Compound  Space group  System  Functional  Remark  Result
Sr2HfGeO6  Fm-3m, no. 225  antisite hafnium on the germanium sublattice (Hf_Ge), in the growth that favours it most  ML-r2SCAN with HSE06 band edges  further charges may be stable  formation energy ΔE_f with the Fermi level at the center of the bandgap -0.01 eV
TiCuOSe  P4/nmm, no. 129  titanium-site germanium (Ge_Ti), in the growth that favours it most  ML-r2SCAN with HSE06 band edges  further charges may be stable  formation energy ΔE_f with the Fermi level at the center of the bandgap 1.23 eV
MgTa2O6  Pbcn, no. 60  tantalum-site vacancy (V_Ta), in the growth that favours it most  ML-r2SCAN with HSE06 band edges  further charges may be stable  formation energy ΔE_f with the Fermi level at the center of the bandgap 5.35 eV
Ba6SrZr(BO3)6  R-3, no. 148  boron-site beryllium (Be_B), in the growth that favours it most  ML-r2SCAN with HSE06 band edges  further charges may be stable  formation energy ΔE_f with the Fermi level at the center of the bandgap 0.44 eV
Cu2ZnSiTeSe3  Cm, #8  Ho substituting for Cu  an ML model of the study of a defect (r2SCAN, against HSE06's band edges)  further charges may be stable  ΔH_f of the defect at E_F = E_VBM + E_g/2 in its most favorable growth limit 3.15 eV
Bi2Se2S  R3m, no. 160  hydrogen at an interstitial site (H_i), in the growth that favours it most  ML-r2SCAN+rVV10 with HSE06 band edges  further charges may be stable  formation energy ΔE_f with the Fermi level at the center of the bandgap 0.73 eV
CsTaB2O6  Pmn2_1, no. 31  tantalum-site titanium (Ti_Ta), in the growth that favours it most  ML-r2SCAN with HSE06 band edges  further charges may be stable  formation energy ΔE_f with the Fermi level at the center of the bandgap 0.61 eV
BaSc2Te4  Pnma, no. 62  tellurium-site niobium (Nb_Te), in the growth that favours it most  ML-r2SCAN+rVV10 with HSE06 band edges  further charges may be stable  formation energy ΔE_f with the Fermi level at the center of the bandgap 3.02 eV
LaAlO3  Cmcm, no. 63  aluminum-site manganese (Mn_Al), in the growth that favours it most  ML-r2SCAN with HSE06 band edges  further charges may be stable  formation energy ΔE_f with the Fermi level at the center of the bandgap 0.60 eV
Ba3InS4Br  I4/mcm  In on Ba's site, in the growth that favours it most  ML-r2SCAN+rVV10 with HSE06 band edges  further charges may be stable  formation energy ΔE_f with the Fermi level at the center of the bandgap 0.97 eV
YSc2N3  P-3m1  Zr on Sc's site, in the growth that favours it most  ML-r2SCAN with HSE06 band edges  further charges may be stable  formation energy ΔE_f with the Fermi level at the center of the bandgap -0.97 eV
Sr2GeO4  Fddd, no. 70  oxygen-site nitrogen (N_O), in the growth that favours it most  ML-r2SCAN with HSE06 band edges  further charges may be stable  formation energy ΔE_f with the Fermi level at the center of the bandgap 2.70 eV
WMoSe2S2  P-6m2, no. 187  molybdenum-site niobium (Nb_Mo), in the growth that favours it most  ML-r2SCAN+rVV10 with HSE06 band edges  further charges may be stable  formation energy ΔE_f with the Fermi level at the center of the bandgap -0.24 eV
Rb3Gd(PO4)2  P2_1, no. 4  gadolinium-site iron (Fe_Gd), in the growth that favours it most  ML-r2SCAN with HSE06 band edges  further charges may be stable  formation energy ΔE_f with the Fermi level at the center of the bandgap 0.43 eV
Sr3Nb2O2(SbO4)4  P-1, no. 2  strontium self-interstitial (Sr_i), in the growth that favours it most  ML-r2SCAN with HSE06 band edges  further charges may be stable  formation energy ΔE_f with the Fermi level at the center of the bandgap 0.74 eV
Rb3BSe3  P2_1/m, no. 11  selenium-site vacancy (V_Se), in the growth that favours it most  ML-r2SCAN+rVV10 with HSE06 band edges  further charges may be stable  formation energy ΔE_f with the Fermi level at the center of the bandgap 2.50 eV
Hg3Se2S  C2, no. 5  sulfur self-interstitial (S_i), in the growth that favours it most  ML-r2SCAN+rVV10 with HSE06 band edges  further charges may be stable  formation energy ΔE_f with the Fermi level at the center of the bandgap 1.16 eV
Ge2SI2  R-3m, no. 166  gold at an interstitial site (Au_i)  an ML model of the study of a defect (r2SCAN+rVV10, against HSE06's band edges)  further charges may be stable  ΔH_f of the defect at E_F = E_VBM + E_g/2 in its most favorable growth limit 1.37 eV
Sn3Ir(CN)3  P63/m  C vacancy, in the growth that favours it most  ML-r2SCAN with HSE06 band edges  further charges may be stable  formation energy ΔE_f with the Fermi level at the center of the bandgap 1.87 eV
Ba3P14  P2_1/c, no. 14  phosphorus-site nitrogen (N_P), in the growth that favours it most  ML-r2SCAN with HSE06 band edges  further charges may be stable  formation energy ΔE_f with the Fermi level at the center of the bandgap 1.33 eV
SmMoO4F  P2_1/c, no. 14  antisite oxygen on the molybdenum sublattice (O_Mo), in the growth that favours it most  ML-r2SCAN with HSE06 band edges  further charges may be stable  formation energy ΔE_f with the Fermi level at the center of the bandgap 6.43 eV
YVO4  Cmcm  interstitial Y, in the growth that favours it most  ML-r2SCAN with HSE06 band edges  further charges may be stable  formation energy ΔE_f with the Fermi level at the center of the bandgap -0.33 eV
MgBiPS  R3m, no. 160  antisite bismuth on the magnesium sublattice (Bi_Mg), in the growth that favours it most  ML-r2SCAN with HSE06 band edges  further charges may be stable  formation energy ΔE_f with the Fermi level at the center of the bandgap 0.35 eV
SrPt3Se6  Cmmm, no. 65  platinum-site vacancy (V_Pt), in the growth that favours it most  ML-r2SCAN with HSE06 band edges  further charges may be stable  formation energy ΔE_f with the Fermi level at the center of the bandgap 1.20 eV
La6Gd2O11  Pm, no. 6  nickel at an interstitial site (Ni_i)  an ML model of the study of a defect (r2SCAN, against HSE06's band edges)  further charges may be stable  ΔH_f of the defect at E_F = E_VBM + E_g/2 in its most favorable growth limit 1.68 eV
GaS  R3m, no. 160  nitrogen at an interstitial site (N_i)  an ML model of the study of a defect (r2SCAN+rVV10, against HSE06's band edges)  further charges may be stable  ΔH_f of the defect at E_F = E_VBM + E_g/2 in its most favorable growth limit 2.79 eV
triclinic BiNbO4  -  cobalt at an interstitial site (Co_i)  an ML model of the study of a defect (r2SCAN, against HSE06's band edges)  further charges may be stable  ΔH_f of the defect at E_F = E_VBM + E_g/2 in its most favorable growth limit 0.75 eV
Cd3Te2S  P3m1  Nd on Cd's site  an ML model of the study of a defect (r2SCAN+rVV10, against HSE06's band edges)  further charges may be stable  ΔH_f of the defect at E_F = E_VBM + E_g/2 in its most favorable growth limit 1.01 eV
Cu2CdSiTe2Se2  Fmm2, no. 42  selenium-site nitrogen (N_Se), in the growth that favours it most  ML-r2SCAN+rVV10 with HSE06 band edges  further charges may be stable  formation energy ΔE_f with the Fermi level at the center of the bandgap 2.85 eV
Li4MnO3  P6_3/mmc, no. 194  lithium-site indium (In_Li), in the growth that favours it most  ML-r2SCAN with HSE06 band edges  further charges may be stable  formation energy ΔE_f with the Fermi level at the center of the bandgap 2.59 eV
cubic ZrOS  -  zirconium-site aluminum (Al_Zr), in the growth that favours it most  ML-r2SCAN with HSE06 band edges  further charges may be stable  formation energy ΔE_f with the Fermi level at the center of the bandgap 1.99 eV
NiGa2O4  Imma  interstitial Ni, in the growth that favours it most  ML-r2SCAN with HSE06 band edges  further charges may be stable  formation energy ΔE_f with the Fermi level at the center of the bandgap 2.42 eV